Machine-learning estimates, not calculations

The I(O)-Zr(Hf) complex in monoclinic hafnium oxide was studied in ML-HSE06, where its binding energy E_b for (I(O)-Zr(Hf))^{0} formed from I(O)^{0} + Zr(Hf)^{0} (positive = bound) equals 0.38 eV.